NaTh2S3 (No. 166)
functional: ML-r2SCAN+rVV10
mean interband ε2 from 800 to 2500 nm: 12.8

SrLa4In5 (P4/mmm)
functional: ML-r²SCAN
mean interband ε2 from 800 to 2500 nm: 35.6

Nd6FeN2S3 (No. 12)
functional: ML-r²SCAN
mean interband ε2 from 800 to 2500 nm: 18.3

Cu2Zn3Al (No. 70)
functional: ML-r²SCAN
mean interband ε2 from 800 to 2500 nm: 36.5

Sr2Pt2Ga (No. 15)
functional: ML-r²SCAN
mean interband ε2 from 800 to 2500 nm: 36.0

Ta5MoMn4 (No. 123)
functional: ML-r²SCAN
mean interband ε2 from 800 to 2500 nm: 24.2

MgZrPd2Sr2 (No. 164)
functional: ML-r²SCAN
mean interband ε2 from 800 to 2500 nm: 28.7

YPdIr2B (P4/mmm)
functional: ML-r²SCAN
mean interband ε2 from 800 to 2500 nm: 22.5

La4AsTeSe2 (No. 10)
functional: ML-r2SCAN+rVV10
mean interband ε2 from 800 to 2500 nm: 9.6

Sr2AgSb2 (No. 12)
functional: ML-r2SCAN+rVV10
mean interband ε2 from 800 to 2500 nm: 3.0

NbIrAuZn (P4mm)
functional: ML-r²SCAN
mean interband ε2 from 800 to 2500 nm: 35.4

Ca2TiIr4Ga3 (No. 115)
functional: ML-r²SCAN
mean interband ε2 from 800 to 2500 nm: 30.5